These calculated values have been blurred a little, so none is exact

Q: What does approximate HSE06 give for the first-neighbour pair formed by H at an interstitial site and one Mg atom in place of a host Hf atom in monoclinic HfO2 (P21/c) (remark: the host may rearrange around Mg_Hf–H_i(+1))?
A: The E_C − ε(+1/-1) is 5.04 eV.

Q: What does approximate HSE06 give for a nearest-neighbor pair of an iron atom at an interstitial site and indium in place of one silicon atom in diamond cubic Si (Fd-3m)?
A: The energy of the +1/0 transition below the conduction band bottom is 1.35 eV.